Estimates for ideal, clean interfaces

Task: estimate the ML-estimated r2SCAN+rVV10 result for the Mg(0001)/PdCoO₂(011̄2) (delafossite type) interface (remark: this method has passed no lab check, and failed one on pairs that react).
Answer: work of separation (WoS) 2.42 J/m²

Q: What does ML-estimated r2SCAN+rVV10 give for I41/amd TbPO4(110) on R-3m CuInO2(01-12)?
A: The work of interfacial separation is 0.88 J/m².

Q: What does ML-estimated r2SCAN+rVV10 give for cubic SrTl(111) on a monoclinic AlGa₃N₄(010) [wurtzite (11-20)] substrate (remark: this method failed a lab check: work of separation)?
A: The work of interfacial separation is 1.34 J/m².

Q: What does ML-estimated r2SCAN+rVV10 give for the Pd(001)/NbO(110) (niobium monoxide type) interface (remark: this method has passed no lab check, and failed one on pairs that react)?
A: The work of separation (WoS) is 3.64 J/m².

Q: What does ML-estimated r2SCAN+rVV10 give for P4/mbm Hf3Ge2(111) on P-3m1 La2O2S(01-11) (remark: this method failed a lab check: work of separation)?
A: The work of interfacial separation is 1.51 J/m².

Task: estimate the ML-estimated r2SCAN+rVV10 result for cubic TiC(100) on a cubic VRh₃(100) substrate.
Answer: work of interfacial separation 3.99 J/m²

Q: What does ML-estimated r2SCAN+rVV10 give for trigonal Ta₂C(0001) on a hexagonal AuSn(101̄0) substrate?
A: The work of interfacial separation is 3.27 J/m².

Task: estimate the ML-estimated r2SCAN+rVV10 result for cubic Pt(100) on a cubic CoAl₂O₄(110) substrate (remark: this method failed a lab check: work of separation).
Answer: work of interfacial separation 1.68 J/m²

Task: estimate the ML-estimated r2SCAN+rVV10 result for cubic Pd(100) on an orthorhombic Cu₃Sn(001) substrate.
Answer: work of interfacial separation 3.5 J/m²

Q: What does ML-estimated r2SCAN+rVV10 give for the Sc(0001)/TiC(110) (rock salt type) interface (remark: this method has passed no lab check, and failed one on pairs that react)?
A: The work of separation (WoS) is 4.68 J/m².

Task: estimate the ML-estimated r2SCAN+rVV10 result for Fm-3m Ag(100) on Fm-3m LaP(100) (remark: this method failed a lab check: work of separation).
Answer: work of interfacial separation 1.31 J/m²

Q: What does ML-estimated r2SCAN+rVV10 give for orthorhombic NiGe(001) on an orthorhombic Cs₂P₃(001) substrate (remark: this method failed a lab check: work of separation)?
A: The work of interfacial separation is 0.39 J/m².